Q: What does ML-DFT (r2SCAN) give for Mg2Sr3Si2N6 in C2/c, #15?
A: The predicted logarithmic volume derivative of the minimum direct bandgap is -4.87 eV.

Q: What does ML-r2SCAN+rVV10 give for Be(H2SO4)2(HSO4)2 in P-1?
A: The predicted logarithmic volume derivative of the minimum direct bandgap is -1.80 eV.

Task: estimate the ML-DFT (r2SCAN) result for Cu3Pr6CaSr2O15 in P2_1, #4 (remark: 4f levels left out).
Answer: predicted logarithmic volume derivative of the minimum direct bandgap 0.24 eV

Task: estimate the ML-DFT (r2SCAN) result for Zn2(OH)3Cl in P63.
Answer: predicted logarithmic volume derivative of the minimum direct bandgap -1.27 eV